According to ML-r2SCAN with HSE06's shift, amorphous As74Ga26 oxide (remark: a learned potential made the glass; this method failed a lab check) has a predicted optical band gap E_g from the Tauc plot of 4.26 eV.
At the ML-r2SCAN with HSE06's shift level, amorphous Ge45Ni29Hf18Al8 oxide (remark: a learned potential made the glass; this method failed a lab check) shows a predicted optical band gap E_g from the Tauc plot of 4.55 eV.
According to ML-r2SCAN with HSE06's shift, Ta₂O₅-TiO₂-Bi₂O₃ glass (molar ratio 33.3:61.1:5.6) (remark: a learned potential made the glass; this method failed a lab check) has a predicted optical band gap E_g from the Tauc plot of 4.16 eV.
At the ML-r2SCAN with HSE06's shift level, HfO₂-BaO glass (molar ratio 82:18) (remark: a learned potential made the glass; this method failed a lab check) shows a predicted optical band gap E_g from the Tauc plot of 5.52 eV.
At the ML-r2SCAN with HSE06's shift level, HfO₂-SnO₂ glass (molar ratio 74:26) (remark: a learned potential made the glass; this method failed a lab check) shows a predicted optical band gap E_g from the Tauc plot of 4.39 eV.
According to ML-r2SCAN with HSE06's shift, Si₀.₇₁B₀.₂₉O₁.₂₄N₀.₄₁ glass (remark: a learned potential made the glass; this method failed a lab check) has a predicted optical band gap E_g from the Tauc plot of 5.62 eV.
According to ML-r2SCAN with HSE06's shift, amorphous Te60Si25Co15 oxide (remark: a learned potential made the glass; this method failed a lab check) has a predicted optical band gap E_g from the Tauc plot of 3.64 eV.
According to ML-r2SCAN with HSE06's shift, amorphous Al91Sr9 oxide (remark: a learned potential made the glass; this method failed a lab check) has a predicted optical band gap E_g from the Tauc plot of 5.49 eV.
At the ML-r2SCAN with HSE06's shift level, Se₄₃Te₂₃Si₂₀Sb₁₄ glass (remark: a learned potential made the glass; this method failed a lab check) shows a predicted optical band gap E_g from the Tauc plot of 1.45 eV.
At the ML-r2SCAN with HSE06's shift level, Si₀.₇₂B₀.₁₉W₀.₀₉O₁.₄₈N₀.₃₅ glass (remark: a learned potential made the glass; this method failed a lab check) shows a predicted optical band gap E_g from the Tauc plot of 4.49 eV.
At the ML-r2SCAN with HSE06's shift level, S₅₆Sb₂₀Ga₁₂Se₁₂ glass (remark: a learned potential made the glass; this method failed a lab check) shows a predicted optical band gap E_g from the Tauc plot of 1.61 eV.
According to ML-r2SCAN with HSE06's shift, amorphous Hf33Al26Ta21Y20 oxide (remark: a learned potential made the glass; this method failed a lab check) has a predicted optical band gap E_g from the Tauc plot of 5.09 eV.
At the ML-r2SCAN with HSE06's shift level, Ge₅₀Se₂₇As₁₄Te₉ glass (remark: a learned potential made the glass; this method failed a lab check) shows a predicted optical band gap E_g from the Tauc plot of 0.54 eV.
According to ML-r2SCAN with HSE06's shift, La₀.₅₆Al₀.₂₄Mg₀.₂O₀.₇₇N₀.₄₂ glass (remark: a learned potential made the glass; this method failed a lab check) has a predicted optical band gap E_g from the Tauc plot of 3.21 eV.
At the ML-r2SCAN with HSE06's shift level, TiO₂-La₂O₃-HfO₂ glass (molar ratio 40.7:19.8:39.5) (remark: a learned potential made the glass; this method failed a lab check) shows a predicted optical band gap E_g from the Tauc plot of 4.50 eV.
At the ML-r2SCAN with HSE06's shift level, amorphous Ge18Si4Se78 (remark: a learned potential made the glass; this method failed a lab check) shows a predicted optical band gap E_g from the Tauc plot of 1.73 eV.
At the ML-r2SCAN with HSE06's shift level, Lu₂O₃-HfO₂-Ta₂O₅ glass (molar ratio 28.1:51.9:20) (remark: a learned potential made the glass; this method failed a lab check) shows a predicted optical band gap E_g from the Tauc plot of 5.02 eV.
According to ML-r2SCAN with HSE06's shift, Se₄₆Si₃₆S₁₈ glass (remark: a learned potential made the glass; this method failed a lab check) has a predicted optical band gap E_g from the Tauc plot of 2.66 eV.
At the ML-r2SCAN with HSE06's shift level, Si₅₆Ge₂₅As₁₉ glass (remark: a learned potential made the glass; this method failed a lab check) shows a predicted optical band gap E_g from the Tauc plot of 1.10 eV.
According to ML-r2SCAN with HSE06's shift, Nb₂O₅-BaO-HfO₂ glass (molar ratio 41.8:34:24.1) (remark: a learned potential made the glass; this method failed a lab check) has a predicted optical band gap E_g from the Tauc plot of 4.49 eV.
At the ML-r2SCAN with HSE06's shift level, amorphous As24Ge48Ga12Se16 (remark: a learned potential made the glass; this method failed a lab check) shows a predicted optical band gap E_g from the Tauc plot of 0.60 eV.
At the ML-r2SCAN with HSE06's shift level, SiO₂-Nb₂O₅ glass (molar ratio 81.7:18.3) (remark: a learned potential made the glass; this method failed a lab check) shows a predicted optical band gap E_g from the Tauc plot of 4.82 eV.
At the ML-r2SCAN with HSE06's shift level, Y₀.₉₄B₀.₀₆O₁.₁₁N₀.₂₆ glass (remark: a learned potential made the glass; this method failed a lab check) shows a predicted optical band gap E_g from the Tauc plot of 3.55 eV.
According to ML-r2SCAN with HSE06's shift, amorphous Y40Hf34Zr26 oxide (remark: a learned potential made the glass; this method failed a lab check) has a predicted optical band gap E_g from the Tauc plot of 5.33 eV.